Estimates, from a fitted model

Columns: ML-estimated fundamental band gap [eV]; ML-estimated Debye temperature [K]; ML-estimated shear modulus [GPa]
Tb0.1Pr1.9O3 = 4.19 355 49.9
TlCuPSe2.92O0.08 (P21/c) = 1.58 160 12.1
As3Bi3O30Se8Zn2 = 3.82 283 26.4
La5B2Br9 = 1.33 172 13.2
germanium antimonide = 0.63 218 23.7
Gd8Sb2Te15 = 0.46 194 26.8
NiC2(ON)2 = 3.43 385 27.0
Li1.9C0.1CdGeS4 (Pmn21) = 3.15 297 18.1